Task: estimate the ML-r2SCAN result for a neutral vacancy on the La sublattice in Pt5La8 in R-3m, No. 166 (under lanthanum-rich conditions).
Answer: formation energy E_f 1.8 eV